monoclinic Cu₂TaTiGe₄ [P2/m]; ML-r²SCAN; plasma frequency ω_p 3.47 eV
trigonal Pt₂₁OsCu₉Mg₇Hf₃ [P3m1]; ML-r²SCAN; plasma frequency ω_p 3.32 eV